A fitted model's guesses for known or invented materials:

Crystal	Space group	Functional	Absorption cross section per particle volume (C_abs/V) for a small sphere immersed in water, 700 to 1350 nm [μm²/μm³]
Zr3Ag4Mg2	P-3m1	ML-r²SCAN	5.16